Compound	Symmetry	Method	Predicted Eg [eV]
C9H7CrO3	P-1, no. 2	ML-hybrid DFT (HSE06)	3.53
Cd2Cl6Sr	P-31m, no. 162	ML-hybrid DFT (HSE06)	5.37
Mg2SeTe	R3m, no. 160	ML-DD-r²SCANH with spin-orbit coupling	3.24
BaGe2O10SrTi2	P-1, no. 2	ML-hybrid DFT (HSE06)	4.50